# Values estimated by a neural network for known or invented materials

- InAgSiS₄ (space group I4̄, no. 82): ML-r2SCAN+rVV10 and r2SCAN total infrared absorption intensity 2375 km/mol